# A fitted model's guesses for real and hypothetical materials

Calculations on monoclinic Cs₂Gd₆N₂O₇ [#12] with ML-r2SCAN+rVV10 and PBEsol yield an ε_∞ of 5.26. Calculations on triclinic C₁₇H₂₀O₃ [#2] with ML-DFT (r2SCAN) yield an electronic contribution to the dielectric constant from r2SCAN of 2.74.